A fitted model's guesses for possibly hypothetical materials:

Sr3Cu2In3(1 5 0) slab [Cmcm, no. 63] by ML-PBEsol -> vacuum work function 2.9 eV
monolayer MoTe2 on a TaC (100) electrode by ML-r²SCAN+rVV10 with HSE06 band edges (remark: this method failed a lab check) -> n-type Schottky barrier height 0.3 eV
Hf2TaC3 [C2/m], (001) surface by ML-r²SCAN -> vacuum work function 3.1 eV
Cu2Rh5Bi [Pcca] by ML-r²SCAN+rVV10 -> B0 202 GPa